Calculated results with some random noise added

approximate HSE06 predicts that a complex of Mg replacing an Al atom and a vacancy on the Al site in alpha-Al2O3 (remark: Mg_Al–v_Al(-4) may not be converged; Mg_Al–v_Al can rearrange into a lower defect; v_Al can rearrange into a lower defect) has a binding energy when E_F lies at mid-gap of -1.39 eV. approximate HSE06 predicts that the nearest-neighbour configuration of the C_i defect and an extra O atom between lattice sites in diamond cubic Si (Fd-3m) has a reaction energy gain for C_i(0) + O_i(0) → C_i–O_i(0) of 1.06 eV. approximate HSE06 predicts that N on S's site next to Nb on Mo's site in bulk 2H-MoS2 has a binding energy (positive if they attract) (between neutral defects) of 0.34 eV. approximate HSE06 gives the N vacancy directly beside one Zn atom in place of a host Al atom in wurtzite AlN (P63mc) an energy released by the reaction Zn_Al(-1) + v_N(+1) → Zn_Al–v_N(0) of 1.85 eV. approximate HSE06 predicts that a C_N substitution paired with substitutional S on the N sublattice in wurtzite GaN has a +1/0 thermodynamic level below the CBM of 3.05 eV. approximate DFT-HSE06 predicts that a defect pair of Mg on the Si site and vanadium on the Si site in 4H-carborundum (No. 186) has a binding energy E_b (Mg(Si)^2- + vanadium(Si)^0 → (Mg(Si)-vanadium(Si))^2-, isolated defects minus complex) of 0.68 eV. approximate HSE06 gives a vacancy on the Mg sublattice next to the Na-on-Mg substitution in MgO (Fm-3m) a reaction energy gain for Na_Mg(-1) + v_Mg(-2) → Na_Mg–v_Mg(-3) of -0.54 eV. approximate r2SCAN gives mobile interstitial Ca in charge state +2 in GeO2 (rutile) an activation energy for migration (along [0 0 1]) of 0.4 eV. approximate r2SCAN gives Mn interstitial with charge 0 in ZrSiO4 (zircon-type, unpaired electrons: 3) an activation energy for migration (along [0 0 1]) of 0.13 eV. approximate HSE06 predicts that Ge substituting for Y next to Zr replacing an Y atom in cubic Y2O3 (Ia-3) has a binding energy of the -1 complex of 0.93 eV. approximate HSE06 predicts that an Al_Hf substitution next to substitutional silicon on the hafnium sublattice in HfZrO4 (Pc) (an ordered alloy) has a binding energy (attraction positive) for Al_Hf(0) + Si_Hf(0) → Al_Hf–Si_Hf(0) of 0.45 eV. approximate HSE06 predicts that a complex of selenium replacing an arsenic atom and tin substituting for gallium in zinc-blende GaAs (F-43m) has a complex binding energy, Se_As(+1) + Sn_Ga(+1) + 2 e⁻ → Se_As–Sn_Ga(0) of 0.1 eV. approximate r2SCAN predicts that the interstitial Cu atom, q = +1 in Y3Al5O12 (Ia-3d) (garnet) has a diffusion barrier (in all three dimensions) of 0.28 eV. approximate HSE06 predicts that the nearest-neighbour configuration of a vacancy left by a missing O atom and substitutional S on the O site in m-HfO2 (remark: a level of S_O–v_O may be missing) has a binding energy of the complex formed via S_O(-1) + v_O(-1) → S_O–v_O(-2) of 0.58 eV. approximate HSE06 predicts that nitrogen on the sulfur site paired with a Ta_W substitution in 2H-WS2 (P63/mmc) has a position of the 0/-1 level above the VBM of 0.59 eV. approximate r2SCAN predicts that the +1 state of Na on interstitial sites in CdTe (zinc-blende) has a long-range migration barrier (in all three dimensions) of 0.14 eV. approximate HSE06 gives Ga on Zr's site next to Si on Zr's site in monoclinic ZrO2 (P21/c) (remark: some electrons of Ga_Zr–Si_Zr(-3) may be the host's own; the host may rearrange around Ga_Zr–Si_Zr(-3); some electrons of Si_Zr(-2) may be the host's own) an energy released by the reaction Ga_Zr(-1) + Si_Zr(-2) → Ga_Zr–Si_Zr(-3) of 0.21 eV. approximate HSE06 predicts that substitutional La on the Ti sublattice diffusing with a Ti vacancy [-5] in TiO2 (P42/mnm) (rutile) (remark: The guest and the vacancy have formal charges of one sign, so they may repel, and be kept together only by the definition) has a kinetic barrier to long-range diffusion (in all three dimensions) of 2.37 eV. approximate HSE06 gives vacancy-mediated iron diffusion in InP (F-43m) (zinc-blende, on In's site, paired with a vacancy of In, charge -3, unpaired electrons: 5) a migration barrier (in all three dimensions) of 1.9 eV. approximate HSE06 gives a H interstitial beside a V_Be vacancy in alpha-BeO a binding energy associated with v_Be(-1) + H_i(+1) → v_Be–H_i(0) of 3.42 eV. approximate HSE06 predicts that B on Si's site next to P on Si's site in hafnon, HfSiO4 has a 0/-2 ionization level above the VBM of 6.58 eV. approximate HSE06 gives Y migration by the vacancy mechanism in BN (F-43m) (zinc-blende, on B's site, paired with a vacancy of B, charge -3) a migration barrier (in all three dimensions) of 5.15 eV. approximate HSE06 gives the N_Ge-H_i complex in germanium a binding energy (positive if they attract) (N_Ge(-1) + H_i(+1) → N_Ge–H_i(0)) of 2.37 eV. approximate HSE06 predicts that the In_Zn-Na_Zn complex in wurtzite ZnO (remark: a level of Na_Zn may be missing) has a neutral binding energy of 2.96 eV.